Estimated by a model fitted to DFT

| Formula | Theory | Remark | Work per unit area to separate the interface into two free surfaces [J/m^2] |
|---|---|---|---|
| TiRe(111)/triclinic HfZrO₄(001) [baddeleyite (001)] | ML-predicted r2SCAN+rVV10 | this method failed a lab check: work of separation | 2.58 |
| NbAs(001)/CoSi(100) | ML-predicted r2SCAN+rVV10 | - | 4.15 |
| VB(010)/Mo₅Si₃(100) | ML-predicted r2SCAN+rVV10 | - | 4.8 |
| P63/mmc Be(10-11) on Fd-3m LiGa(110) | ML-predicted r2SCAN+rVV10 | - | 1.82 |
| Cr(110)/Y₃TaO₇(110) | ML-predicted r2SCAN+rVV10 | this method failed a lab check: work of separation | 2.04 |
| RuP₂(001)/CaNb₂O₆(100) | ML-predicted r2SCAN+rVV10 | - | 1.09 |
| Pna21 ZnCl2(100) on Fm-3m Rb2PbCl6(111) | ML-predicted r2SCAN+rVV10 | - | 0.44 |
| PaAs₂(001)/TmIn₃(100) | ML-predicted r2SCAN+rVV10 | - | 1.47 |
| Ru(0001)/SrMg₂Bi₂(101̄1) | ML-predicted r2SCAN+rVV10 | this method failed a lab check: work of separation | 1.79 |
| ThIr₅(101̄0)/PdSi(011) | ML-predicted r2SCAN+rVV10 | - | 3.5 |
| NiB(110)/TiGa₃(112) | ML-predicted r2SCAN+rVV10 | - | 3.15 |
| Sn(110)/MgAu(111) | ML-predicted r2SCAN+rVV10 | - | 1.59 |
| Nb₃Se₄(101̄0)/LaH₂(111) | ML-predicted r2SCAN+rVV10 | - | 1.39 |
| CoGa₃(111)/GaSb(111)B | ML-predicted r2SCAN+rVV10 | this method failed a lab check: work of separation | 1.51 |
| P63/mmc BN(0001) on F-43m InP(111)A | ML-predicted r2SCAN+rVV10 | - | 0.33 |
| Fm-3m ErSb(100) on Pm-3m LaMg(100) | ML-predicted r2SCAN+rVV10 | - | 1.49 |